Learned estimates of DFT results for real and hypothetical materials (not first-principles results).

Hg on C's site in C [Fd-3m] was studied in ML-r2SCAN with HSE06 band edges (remark: further charges may be stable), where its trap level Et − Ev (+/0) equals 1.42 eV.

O on N's site in Ba3Sr3Sb2N2 [P63/mmc] was studied in ML-HSE06 (remark: further charges may be stable), where its trap level Et − Ev (+/0) equals 1.36 eV.

Within ML-r2SCAN with HSE06 band edges, bromine replacing sulfur (Br_S) in Mg2ZnS3 [Cc, monoclinic] (remark: further charges may be stable) is found to have a trap level Et − Ev (+/0) of 3.85 eV.

N vacancy in In7AlN8 [F-43m] was studied in ML-HSE06 (remark: further charges may be stable), where its trap level Et − Ev (+/0) equals 0.96 eV.

Within ML-HSE06, a native tantalum interstitial (Ta_i) in scandium tantalate (ScTaO4) [I41md, tetragonal] (remark: further charges may be stable) is found to have a trap level Et − Ev (+/0) of 4.02 eV.

Within ML-r2SCAN with HSE06 band edges, a sulfur antisite on the palladium site (S_Pd) in K4ZnPdS4 [Pccm, orthorhombic] (remark: further charges may be stable) is found to have a trap level Et − Ev (+/0) of 0.47 eV.

Within ML-HSE06, an antimony antisite on the nitrogen site (Sb_N) in Sr3Ca2In3SbN8 [Pmn21, orthorhombic] (remark: further charges may be stable) is found to have a trap level Et − Ev (+/0) of 0.79 eV.

A hydrogen interstitial defect (H_i) in NaCoTaO4 [P3, trigonal] was studied in ML-HSE06 (remark: further charges may be stable), where its trap level Et − Ev (+/0) equals 2.74 eV.

A native oxygen interstitial (O_i) in Zn7Sb2O12 [C2/c, monoclinic] was studied in ML-r2SCAN with HSE06 band edges (remark: further charges may be stable), where its trap level Et − Ev (+/0) equals 1.01 eV.

Aluminum replacing silicon (Al_Si) in Pb3SiTi2O9 [Cm, monoclinic] was studied in ML-r2SCAN with HSE06 band edges (remark: further charges may be stable), where its trap level Et − Ev (+/0) equals 0.02 eV.

An indium antisite on the phosphorus site (In_P) in Ba3In2P4 [C2/c, monoclinic] was studied in ML-HSE06 (remark: further charges may be stable), where its trap level Et − Ev (+/0) equals 0.49 eV.

Vanadium replacing tin in kesterite Cu2BeSnSe4 was studied in ML-r2SCAN with HSE06 band edges (remark: further charges may be stable), where its trap level Et − Ev (+/0) equals 0.18 eV.

A calcium antisite on the hafnium site (Ca_Hf) in Ca2HfSiN4 [I-4, tetragonal] was studied in ML-r2SCAN with HSE06 band edges (remark: further charges may be stable), where its trap level Et − Ev (+/0) equals 0.79 eV.

A selenium antisite on the zinc site (Se_Zn) in BeZnSe2 [P-4m2, tetragonal] was studied in ML-HSE06 (remark: further charges may be stable), where its trap level Et − Ev (+/0) equals 0.67 eV.

Zr on Y's site in Y4Al2O9 [P21/c] was studied in ML-HSE06 (remark: further charges may be stable), where its trap level Et − Ev (+/0) equals 5.35 eV.

A native yttrium interstitial (Y_i) in elpasolite cesium sodium yttrium chloride was studied in ML-r2SCAN+rVV10 with HSE06 band edges (remark: further charges may be stable), where its trap level Et − Ev (+/0) equals 5.41 eV.